Machine-learning estimates for real and hypothetical materials

Calculations on YAlGe2Au (P-43m, no. 215) with ML-r2SCAN meta-GGA yield a ΔHf of -0.5 eV per atom.